Compound	Symmetry	System	Method	Remark	Result
amorphous SiO2/HfO2 with an oxide layer of 75% Bi and 25% W	-	-	ML-r²SCAN	a learned potential made the glass; this method failed a lab check; the HfO2 is largely crystalline	threshold voltage shift -0.591 V
BaSn<sub>2</sub>O<sub>3</sub>	C2/c, no. 15	Eu dopant on a Ba site, at the chemical potential limit most favorable to the defect	ML-r²SCAN with HSE06 band edges	further charges may be stable	ΔH<sub>f</sub> (E<sub>F</sub> = E<sub>VBM</sub> + E<sub>g</sub>/2) 0.20 eV
La3TaAgPO10	P-1	interstitial Ag	ML-r²SCAN with HSE06 band edges	further charges may be stable	(0/-) thermodynamic transition level above the valence band edge 3.03 eV
InAs<sub>1−x</sub>P<sub>x</sub> (x = 0.125)/In<sub>x</sub>Ga<sub>1−x</sub>P (x = 0.375) heterojunction grown on Al<sub>0.375</sub>Ga<sub>0.625</sub>As(001)	-	-	ML-HSE06 + spin-orbit coupling	this method failed a lab check	VBO (first layer − the second layer) 0.71 eV
Zr5Te4 on ZnO(0001)	-	-	ML-r²SCAN with HSE06 band edges	this method failed a lab check	Φ<sub>Bn</sub> -0.71 eV
Hf<sub>4</sub>IrRh<sub>2</sub>	C2/m, no. 12	-	ML-r²SCAN	-	predicted electronic band gap 0.00 eV
amorphous Si<sub>0.53</sub>Al<sub>0.34</sub>Y<sub>0.13</sub>O<sub>1.64</sub>N<sub>0.09</sub>	-	-	an ML model of a learned potential	-	mass per unit volume 2.85 g cm⁻³
CaO(100) contacted by MoP(0001)	-	-	ML-r²SCAN+rVV10 with HSE06 band edges	this method failed a lab check	Φ<sub>Bn</sub> 1.42 eV
Li<sub>5</sub>GaF<sub>8</sub>	Cmmm, no. 65	-	ML-r²SCAN	-	m<sub>h</sub> 7.1 m_e
amorphous Si<sub>0.84</sub>Ca<sub>0.16</sub>O<sub>1.08</sub>N<sub>0.51</sub>	-	-	ML-r²SCAN+rVV10	a learned potential made the glass	E 109 GPa
Br impurity in Cu at T = 500 K	-	-	ML-r²SCAN	-	grain-boundary segregation free energy ΔG<sub>seg</sub> -1.15 eV
In<sub>0.25</sub>Ga<sub>0.75</sub>As<sub>0.125</sub>Sb<sub>0.875</sub>/In<sub>0.6875</sub>Ga<sub>0.3125</sub>As<sub>0.5</sub>Sb<sub>0.5</sub> heterojunction grown on GaSb(001)	-	-	ML-HSE06 + spin-orbit coupling	this method failed a lab check	CBO (second layer − the first layer) -0.35 eV